Predictions of a model fitted to DFT for possibly hypothetical materials (not calculations):

| compound | symmetry | functional | maximum phonon frequency [1/cm] |
|---|---|---|---|
| BiAg2F5 | Immm | ML-r2SCAN+rVV10 | 441 |
| Nb4Al3InO16 | Pnma | ML-r2SCAN | 917 |
| ClMg2O4V | #11 | ML-r2SCAN+U | 1002 |
| CO8RaSeTa | #2 | ML-r2SCAN | 1446 |
| Ba2F2Fe2OSe2 | #139 | ML-r2SCAN | 445 |
| Rb3SmSb2 | Pccm | ML-r2SCAN+rVV10 | 160 |
| Fe2O18Sr3Te6 | #26 | ML-r2SCAN+U | 814 |
| CuGaRh2SiTi2 | #146 | ML-r2SCAN | 358 |
| YPO4 | I41/amd | ML-r2SCAN | 1170 |
| Au2Cr3Cu3Mn2RhS | #160 | ML-r2SCAN | 343 |
| HfN2Ni | #122 | ML-r2SCAN | 752 |
| CrCu3Au3O11 | P31 | ML-r2SCAN+U | 748 |
| Hf4In2O17P2Sr | #2 | ML-r2SCAN | 1103 |
| AsPH7I | P1 | ML-r2SCAN+rVV10 | 2795 |
| CaMnS4Si | #31 | ML-r2SCAN+rVV10 | 584 |
| InO4Sb | #15 | ML-r2SCAN | 763 |
| AuZr2 | #139 | ML-r2SCAN | 220 |
| BeIn6Mg2S6Se6 | #143 | ML-r2SCAN+rVV10 | 512 |
| PtS2 | R-3m | ML-r2SCAN+rVV10 | 356 |
| Ca5CoO6 | C2/m | ML-r2SCAN+U | 569 |
| GdPS3Se | #2 | ML-r2SCAN+rVV10 | 605 |
| Cs2KAs | F-43m | ML-r2SCAN+rVV10 | 136 |
| Zn4BeSe5 | I-4m2 | ML-r2SCAN | 485 |
| O5TiY2 | #62 | ML-r2SCAN | 870 |
| Te6V2W | #12 | ML-r2SCAN | 286 |
| AlO4V | #2 | ML-r2SCAN | 1057 |
| GaLa2Ni2 | #71 | ML-r2SCAN | 187 |
| O6RbTe2 | #4 | ML-r2SCAN | 817 |
| alpha-Cr2O3 | - | ML-r2SCAN+U | 709 |
| Ba2ErLuO5 | #11 | ML-r2SCAN+U | 644 |
| SSr3Te2 | #164 | ML-r2SCAN+rVV10 | 237 |
| Ba13Hg2Te13 | #139 | ML-r2SCAN | 139 |